Estimated by a model fitted to DFT

We ran estimated HSE06 on interstitial Li adjacent to Cd at a site normally held by Ga in zinc-blende GaAs (F-43m) and found that its binding energy in the neutral charge state is 1.77 eV.
We ran estimated r2SCAN on Se on the O site paired with a O vacancy [0] in HfSiO4 (I41/amd) (zircon-type) and found that its migration energy is 4.25 eV.
When substitutional barium on the tin sublattice paired with tantalum replacing a tin atom in litharge-type SnO is calculated with estimated HSE06, the binding energy for Ba_Sn(0) + Ta_Sn(+1) → Ba_Sn–Ta_Sn(+1) is 0.06 eV.
We ran estimated HSE06 on a complex of an Au_Ge substitution and substitutional Sc on the Ge sublattice in SiGe, ordered as zinc blende (the real alloy is random) and found that its binding energy with pair and constituents neutral is 0.58 eV.
We ran estimated HSE06 on a defect pair of vanadium on a lattice site and Al on a lattice site in c-Si and found that its binding energy (> 0 is attractive) for Al_Si⁻ + vanadium_Si⁺ → (Al_Si–vanadium_Si)⁰ is 0.86 eV.
When Zr interstitial with charge +2 in rutile TiO2 is calculated with estimated r2SCAN, the migration energy is 1.7 eV.
When P in place of one O atom beside Li at a Mg site in MgO (Fm-3m) is calculated with surrogate HSE06 (remark: shallow levels aren't counted), the transition level above valence band (+6/+4) is 0.16 eV.
When platinum at a carbon site beside phosphorus replacing a silicon atom in 4H-SiC (P63mc) is calculated with estimated HSE06, the binding energy (positive if they attract) (P_Si(+1) + Pt_C(-2) → P_Si–Pt_C(-1)) is 1.84 eV.
When vanadium hopping between interstitial positions in bixbyite Y₂O₃ (q = +3) is calculated with surrogate HSE06, the migration barrier is 1.9 eV.
When Mn atom at an interstitial site in the +4 charge state in In2O3 (bixbyite) is calculated with surrogate r2SCAN, the migration barrier is 1.3 eV.
We ran ML-HSE06 on I occupying one O site paired with P on the In sublattice at nearest-neighbour distance in InGaZnO4 (P2/m) (an ordered alloy) and found that its binding energy for E_F pinned at the conduction band's bottom is 0.83 eV.
We ran ML-predicted HSE06 on Sn on Mo's site next to W on Mo's site in bulk 2H-MoS2 (remark: shallow levels aren't counted) and found that its (0/-1) level measured from the valence band maximum is 0.18 eV.
We ran ML-HSE06 on the V_Hf-Na_i complex in monoclinic HfO2 (remark: shallow levels aren't counted) and found that its transition level below conduction band (+1/0) is 4.17 eV.
We ran estimated HSE06 on interstitial Cu next to interstitial F in α-quartz SiO2 and found that its fixed-charge binding energy (q = -2) is -0.33 eV.
When Na(i) carrying total charge +1 in monoclinic ZrO2 is calculated with surrogate HSE06, the migration energy is 2.31 eV.
When the nearest-neighbour configuration of Be at a site normally held by Sr and Si at a site normally held by Ti in tetragonal SrTiO3 is calculated with surrogate HSE06, the binding energy evaluated at the conduction band's bottom is 0.01 eV.
When a nearest-neighbor pair of a Cu interstitial and interstitial Be in C (Fd-3m) is calculated with estimated HSE06, the binding energy for Be_i(0) + Cu_i(0) → Be_i–Cu_i(0) is 1.7 eV.
When the +2 state of Sr in interstitial configuration in Y3Al5O12 (Ia-3d) (garnet) is calculated with surrogate r2SCAN, the activation energy for migration is 1.07 eV.
When a single La atom replacing B directly beside O occupying one N site in cubic BN is calculated with ML-estimated HSE06, the binding energy (positive if they attract) (La_B(+1) + O_N(+1) → La_B–O_N(+2)) is 0.73 eV.
When the 1NN complex of one Zn atom in place of a host Ge atom with substitutional Fe on the Ge site in germanium is calculated with surrogate HSE06, the binding energy when E_F lies at mid-gap is 0.1 eV.
We ran estimated HSE06 on Ca on Si's site next to P on N's site in β-Si3N4 and found that its binding energy (positive if they attract) (Fermi level at the conduction band's bottom) is -0.99 eV.
We ran surrogate HSE06 on H at an interstitial site with one Ca atom in place of a host Si atom as its nearest neighbour in orthorhombic Si2N2O and found that its binding energy when E_F lies at the conduction band's bottom is -0.82 eV.
When the Fe-on-Al substitution with F occupying one O site as its nearest neighbour in sapphire (Al2O3) is calculated with estimated HSE06, the reaction energy gain for F_O(+1) + Fe_Al(+2) → F_O–Fe_Al(+3) is -0.89 eV.
We ran ML-r2SCAN on interstitially diffusing F in the +1 charge state in GaP (F-43m) (zinc-blende) and found that its long-range migration barrier is 1.32 eV.